# Approximate values from a learned model

compound & space group & theory & result \\
\hline
BaMg$_2$Se$_5$Zn$_2$ & I-4m2 & ML-r2SCAN+SOC & VB spin splitting 0.00 meV \\
Cs$_2$I$_6$NaY & Fm-3m & ML-DFT-r2SCAN & r²SCAN bandgap excluding SOC 3.58 eV \\
Cd2Al2S5 & P-3m1 & ML-r2SCAN shifted to the HSE06 gap+SOC & α$_{dir}$(589 nm) 0.0 per μm \\
Au$_4$Fe$_7$Ru & P-3m1 & ML-DFT-r2SCAN & absorptive part ε$_2$ of the complex permittivity for 633 nm light 19.4 \\